Learned estimates of DFT results for real and hypothetical materials (not calculations):

LaPdAu2Si2 (P-3m1) / ML-DFT-r2SCAN / R at λ = 650 nm: 52.0 %
tetragonal Y₂ScPt₄Cu₃ (P4̄m2, no. 115) / ML-DFT-r2SCAN / Re ε_r at 633 nm wavelength: -1.3
hexagonal Mg₂Ni₆Ti₉ (P6/mmm, no. 191) / ML-DFT-r2SCAN / optical absorption per unit volume of a small spherical particle in water between 400 and 700 nm: 13.2 μm²/μm³
orthorhombic Yb₄VSnPdRh₅ (Amm2, no. 38) / ML-DFT-r2SCAN / imaginary part of the interband dielectric function at 5 eV: 6.90
tetragonal Cu₂AgZn₂ (P4/mbm, no. 127) / ML-DFT-r2SCAN / lowest-energy plasmon: 11.0 eV
monoclinic Al₄RuTe (P2₁/m, no. 11) / ML-DFT-r2SCAN / electronic density of states at the Fermi level N(E_F): 0.263 per eV per atom
trigonal Bi₂Zn₂Sb₄Te₄Se₃S₄ (P3̄m1, no. 164) / ML-r²SCAN+rVV10 / m_h* (DOS): 0.76 mₑ
tetragonal Zn₂MoSe₄ (I4̄2m, no. 121) / ML-r²SCAN+rVV10 / V/N: 24.5 Å^3/atom